Estimates for ideal, clean interfaces

{"formula": "β-TeO3(12-32)/tetragonal La2O2Te(103)", "xc": "ML-r2SCAN+rVV10", "W_sep [J/m2]": 1.65}
{"formula": "P6222 TaGe2(0001) on R-3m RbHoSe2(0001)", "xc": "ML-r2SCAN+rVV10", "remark": "this method failed a lab check: work of separation", "W_sep [J/m2]": 0.33}
{"formula": "hexagonal BaAgP(0001)/cubic GaSb(111)A", "xc": "ML-r2SCAN+rVV10", "W_sep [J/m2]": 1.03}
{"formula": "P4/mmm CoPt(101) on P4/mbm Hf3Si2(100)", "xc": "ML-r2SCAN+rVV10", "W_sep [J/m2]": 3.98}
{"formula": "P21/m Ta2Se3(10-1) on P4/mcc TaTe4(100)", "xc": "ML-r2SCAN+rVV10", "W_sep [J/m2]": 0.33}
{"formula": "C2/c Nb2O5(100) on Pmc21 InGaN2(010) [wurtzite (10-10)]", "xc": "ML-r2SCAN+rVV10", "W_sep [J/m2]": 1.19}
{"formula": "orthorhombic CoB(001)/α-Ti3SiC2(0001)", "xc": "ML-r2SCAN+rVV10", "W_sep [J/m2]": 5.95}
{"formula": "I4/mcm Ni2B(101) on Pnnm CuSe2(001)", "xc": "ML-r2SCAN+rVV10", "W_sep [J/m2]": 2.41}